{"compound": "orthorhombic Hg2NpO4", "space_group": "P2221, no. 17", "method": "ML-r²SCAN+U and HSE06", "static dielectric constant κ": 13.3}
{"compound": "hexagonal Er3CuSiS7", "space_group": "P63, no. 173", "method": "ML-DFT (r2SCAN)", "static dielectric constant κ": 15.1}
{"compound": "hexagonal CdFe4V2O12", "space_group": "P63/mmc, no. 194", "method": "ML-r²SCAN+U+rVV10 and HSE06", "static dielectric constant κ": 15.8}
{"compound": "orthorhombic TiTaN3", "space_group": "Ibca, no. 73", "method": "ML-DFT (r2SCAN)", "static dielectric constant κ": 171}
{"compound": "monoclinic Mg2FeSbO6", "space_group": "C2/m, no. 12", "method": "ML-r²SCAN+U and HSE06", "static dielectric constant κ": 13.9}
{"compound": "monoclinic KCaBO3", "space_group": "C2/m, no. 12", "method": "ML-DFT (r2SCAN)", "static dielectric constant κ": 8.5}
{"compound": "monoclinic Sr2GdYP2O2", "space_group": "P21, no. 4", "method": "ML-DFT (r2SCAN)", "static dielectric constant κ": 20.1}
{"compound": "InGaAsP", "space_group": "P1", "method": "ML-DFT (r2SCAN)", "static dielectric constant κ": 13.6}